To the reader: each result here is what a machine-learned model estimates the named functional would give, not a calculation or measurement. Some random noise has been added.

For Nb(110) in contact with HfO2(101) (tetragonal zirconia structure) across an interface containing B at 0.44 monolayer coverage (remark: this method failed a lab check: a work of adhesion's change between two substrates), the film-substrate work of separation (including relaxation, with the impurity remaining on the surface where it is more stable) at the estimated r2SCAN+rVV10 level of theory is 1.4 J/m².
Turning to Cu(111) on baddeleyite-type HfO2(-111) with 4.6e14 atoms/cm² of O where the two meet (remark: this method failed a lab check: a work of adhesion's change between two substrates), the estimated r2SCAN+rVV10 relaxed separation work amounts to about 1.80 J/m2.
The work of separation (relaxed separated slabs minus the joined interface, per unit area, with the impurity on its preferred side) that estimated r2SCAN assigns to Ta-ended 211 MAX-type Ta2AlC(0001) covered first with an amount of H equivalent to 0.43 ML and then with Bi(0001) (remark: not checked against measurements) is 1.53 J/m2.
Question: For Ca(111) on Sc2O3(110) (bixbyite structure) with O at 5.1 atoms per nm² trapped beneath the film (remark: not checked against measurements), what is the relaxed separation energy per unit area in estimated r2SCAN? Answer: 1.53 J/m².
If estimated r2SCAN+rVV10 is used for the Sb(0001)/CoSi2(110) (fluorite structure) stack with 7.5 atoms of B per square nanometre between the layers (remark: this method has passed no lab check, and failed one on pairs that react), the resulting separation energy per unit area (after relaxation, impurity kept on the side that minimizes the energy) is 1.1 J/m2.
